Estimates for ideal, clean interfaces

[ML-r2SCAN+rVV10] Ag(100)/Sb2Se3(101) interface (remark: this method failed a lab check: work of separation): work of separation per unit area = 0.8 J/m²
[ML-r2SCAN+rVV10] LiZn(111)/TaIr3(100) interface: work of separation per unit area = 3.76 J/m²
[ML-r2SCAN+rVV10] YGe(010)/OsAl2(001) interface (remark: this method failed a lab check: work of separation): work of separation per unit area = 2.24 J/m²
[ML-r2SCAN+rVV10] Cmcm Hf3AlN(001) on P-3m1 CaCd2As2(0001) (remark: this method failed a lab check: work of separation): work of separation per unit area = 1.67 J/m²
[ML-r2SCAN+rVV10] PdCoO2(0001)/Bi2Te3(0001) interface (remark: this method failed a lab check: work of separation): work of separation per unit area = 2.18 J/m²
[ML-r2SCAN+rVV10] Fm-3m Rh(100) on P6222 NbSi2(0001): work of separation per unit area = 5.34 J/m²
[ML-r2SCAN+rVV10] Sr(111) in contact with niobium monoxide-type NbO(110) (remark: this method has passed no lab check, and failed one on pairs that react): interface separation energy = 1.88 J/m²
[ML-r2SCAN+rVV10] Ir(111) in contact with C(001) (diamond type) (remark: this method failed its lab check): interface separation energy = 3.72 J/m²
[ML-r2SCAN+rVV10] Ru5Si3(010)/Fe(110) interface: work of separation per unit area = 4.31 J/m²
[ML-r2SCAN+rVV10] P63/mcm Mn5Ge3(10-10) on P42/nmc ZrO2(100) (remark: this method failed a lab check: work of separation): work of separation per unit area = 1.41 J/m²
[ML-r2SCAN+rVV10] Pm-3m LaB6(111) on R-3m CuInO2(01-12) (remark: this method failed a lab check: work of separation): work of separation per unit area = 1.18 J/m²
[ML-r2SCAN+rVV10] P63/mmc Ti(10-10) on Pm-3m SrTiO3(110) (remark: this method failed a lab check: work of separation): work of separation per unit area = 2.83 J/m²
[ML-r2SCAN+rVV10] NiSb2(010)/MoSe2(0001) interface (remark: this method failed a lab check: work of separation): work of separation per unit area = 0.32 J/m²
[ML-r2SCAN+rVV10] CaI2(0001)/GaP(110) interface: work of separation per unit area = 0.19 J/m²
[ML-r2SCAN+rVV10] ZnSb(100)/ThOS(001) interface: work of separation per unit area = 0.39 J/m²
[ML-r2SCAN+rVV10] TiSi2(021) (Cmcm)/NaHoS2(0001) interface (remark: this method failed a lab check: work of separation): work of separation per unit area = 0.37 J/m²
[ML-r2SCAN+rVV10] Cr3C2(001)/Ti8C5(01-12) interface: work of separation per unit area = 4 J/m²
[ML-r2SCAN+rVV10] V3B4(001)/Sb(0001) interface: work of separation per unit area = 2.01 J/m²
[ML-r2SCAN+rVV10] Fm-3m Al(110) on Pm-3m SrHg(111): work of separation per unit area = 1.43 J/m²
[ML-r2SCAN+rVV10] Mo3Si(110)/Po(100) interface: work of separation per unit area = 2.94 J/m²
[ML-r2SCAN+rVV10] MgCu2(100)/SrSiO3(100) interface (remark: this method failed a lab check: work of separation): work of separation per unit area = 0.84 J/m²
[ML-r2SCAN+rVV10] LaRh2(100)/ScS(100) interface: work of separation per unit area = 1.95 J/m²
[ML-r2SCAN+rVV10] PtTe(0001)/SnS(100) interface (remark: this method failed a lab check: work of separation): work of separation per unit area = 0.42 J/m²
[ML-r2SCAN+rVV10] ScGe(111)/NbIr3(110) interface: work of separation per unit area = 4.01 J/m²
[ML-r2SCAN+rVV10] NbSi2(10-11)/TeO2(100) interface (remark: this method failed a lab check: work of separation): work of separation per unit area = 2.05 J/m²
[ML-r2SCAN+rVV10] Rh(111)/Tc(0001) interface: work of separation per unit area = 6.16 J/m²
[ML-r2SCAN+rVV10] HfW2(100)/Mo(111) interface: work of separation per unit area = 5.08 J/m²
[ML-r2SCAN+rVV10] PdAs2(111)/RuAl(110) interface: work of separation per unit area = 2.9 J/m²
[ML-r2SCAN+rVV10] Pd(111) in contact with anti-anatase-type Mo2N(001) (remark: this method has passed no lab check, and failed one on pairs that react): interface separation energy = 3.77 J/m²
[ML-r2SCAN+rVV10] Nb3B4(001)/MgAg(111) interface: work of separation per unit area = 2.82 J/m²
[ML-r2SCAN+rVV10] P63/mcm Ti5Si3(0001) on Fm-3m BaF2(111) (remark: this method failed a lab check: work of separation): work of separation per unit area = 1.42 J/m²
[ML-r2SCAN+rVV10] TaSb2(20-1)/CrSb(0001) interface: work of separation per unit area = 1.93 J/m²